Predictions of a model fitted to DFT for possibly hypothetical materials (not simulated directly)

We ran ML-r²SCAN on NiSi2 on top of Cd2SeTe(110) and found that its interfacial energy γ is 1.0 J m-2.

We ran ML-r²SCAN on Ag3In on top of Si(111) and found that its interfacial energy γ is 0.7 J m-2.

We ran ML-r²SCAN on YSi on top of AlN(0001) and found that its interfacial energy γ is 1.8 J m-2.

We ran ML-r²SCAN on Mg2Cu on top of CdZnTe2(110) and found that its interfacial energy γ is 0.0 J m-2.

We ran ML-r²SCAN on CoGa3 on InAlP2(001) and found that its interfacial energy γ is 0.7 J m-2.

We ran ML-r²SCAN on TiCu2Al on Si(110), with segregated Zr and found that its interfacial energy γ is 0.5 J m-2.

When Zr3Cu4Si2 on GaN(000-1) is calculated with ML-r²SCAN, the interfacial energy γ is -0.4 J m-2.

We ran ML-r²SCAN on HfGa2 on top of Si(110) and found that its interfacial energy γ is 0.8 J m-2.

We ran ML-r²SCAN on YZn on top of Ge(111) and found that its interfacial energy γ is -0.9 J m-2.

When AuZn on CdTe(110) is calculated with ML-r²SCAN, the interfacial energy γ is 0.6 J m-2.

We ran ML-r²SCAN on ScB12 on top of Si(111) and found that its interfacial energy γ is 1.3 J m-2.

When MgLa on top of diamond(001) is calculated with ML-r²SCAN, the interfacial energy γ is 2.7 J m-2.

When TaPd2 on top of AlP(110) is calculated with ML-r²SCAN, the interfacial energy γ is 0.8 J m-2.

When ScIn3 on top of GaN(0001) is calculated with ML-r²SCAN, the interfacial energy γ is 0.4 J m-2.

We ran ML-r²SCAN on MgAg on top of Si(111), with N segregated at the interface and found that its interfacial energy γ is 0.3 J m-2.

When Zr5Si3 on top of c-BN(110) is calculated with ML-r²SCAN, the interfacial energy γ is 3.2 J m-2.